Estimated by a model fitted to DFT

We ran estimated HSE06 on S on As's site next to interstitial F in zinc-blende GaAs and found that its neutral-state association energy is 1.79 eV.
When a nearest-neighbor pair of silicon in place of one zirconium atom and a sodium atom occupying a zirconium site in baddeleyite (ZrO2) is calculated with ML-predicted HSE06 (remark: shallow levels aren't counted), the thermodynamic 0/-1 level above the valence band is 0.78 eV.
When substitutional As on the C sublattice diffusing with a C vacancy, q = +1 in 3C-SiC is calculated with ML-r2SCAN, the migration barrier is 5.35 eV.
We ran ML-predicted HSE06 on Hf substituting for Si paired with an extra, interstitial C atom in beta-Si3N4 in P63/m (remark: shallow levels aren't counted) and found that its +2/+1 ionization level above the VBM is 0.95 eV.
When the Ca_Ga-Cl_N pair in wurtzite GaN in P63mc is calculated with surrogate HSE06, the binding energy for Ca_Ga(-1) + Cl_N(+2) → Ca_Ga–Cl_N(+1) is 1.3 eV.
When a complex of silver replacing an aluminum atom and substitutional hafnium on the aluminum sublattice in α-Al2O3 is calculated with estimated HSE06, the binding energy (attraction positive) for Ag_Al(-2) + Hf_Al(+1) → Ag_Al–Hf_Al(-1) is 1.3 eV.
We ran ML-estimated HSE06 on N migration by the interstitial mechanism in HfZrO4 in Pc (ordered ferroelectric, charge -1) and found that its migration barrier is 1.01 eV.
We ran estimated HSE06 on a complex of Ga in place of one Zr atom and a vacancy on the O site in ZrSiO4 in I41/amd and found that its E_B (neutral) is 3.46 eV.